Properties predicted by machine learning for materials that may not exist

Ca6MnN5 [P63/mcm], (11-22) surface by ML-DFT (r2SCAN) → ionization energy 2.3 eV
Y2MoO6 (yttrium molybdenum oxide) [#147], (11-20) surface by ML-DFT (r2SCAN) → ionization energy 6.8 eV
TlKO3 (thallium potassium oxide) [#36], (110) surface by ML-DFT (r2SCAN) → ionization energy 4.5 eV
AgC3O5N5 [P21/c], (011) surface by ML-DFT (r2SCAN) → ionization energy 6.9 eV
Li2BeGeS4(310) surface [#33] by ML-r²SCAN+rVV10 → ionization energy 6.2 eV
Li-Lu-Sn compound LiLuSn [#216], (110) surface by ML-DFT (r2SCAN) → ionization energy 3.8 eV
SiN2H4F4 [P-1], (1-10) surface by ML-r²SCAN+rVV10 → ionization energy 7.6 eV
BeSiN2 [P63mc], (11-20) surface by ML-DFT (r2SCAN) → ionization energy 6.3 eV
HgCuSbI(001) surface [#51] by ML-r²SCAN+rVV10 → ionization energy 5.2 eV
CsMgCl3 (cesium magnesium chloride) [#194], (10-10) surface by ML-r²SCAN+rVV10 → ionization energy 6.5 eV
GaTi2SbSe8(111) surface [#14] by ML-DFT (r2SCAN) → ionization energy 5.5 eV
MgHf3O7 (magnesium hafnium oxide) [#166], (10-11) surface by ML-DFT (r2SCAN) → ionization energy 6.9 eV
Pa2S5 (protactinium sulfide) [#15], (10-1) surface by ML-r²SCAN+D4 → ionization energy 6.1 eV
CaPd2F12 (calcium palladium fluoride) [#2], (001) surface by ML-r²SCAN+rVV10 → ionization energy 9.4 eV
Mg3Sn2S5 [P21], (10-1) surface by ML-DFT (r2SCAN) → ionization energy 5.4 eV
C14H16CdN10O8(001) surface [#2] by ML-r²SCAN+rVV10 → ionization energy 6.3 eV